{"compound": "amorphous SiO2/HfO2 with an oxide layer of Po, at 10.9×10¹⁴ cations/cm²", "method": "ML-r²SCAN", "remark": "a learned potential made the glass; this method failed a lab check; the HfO2 is largely crystalline", "threshold shift [V]": -0.844}
{"compound": "Pnma SnS(100) on P-3m1 Ge2Sb2Te5(0001)", "method": "ML-r²SCAN+rVV10 with HSE06 band edges", "valence offset (film less substrate) [eV]": -0.11}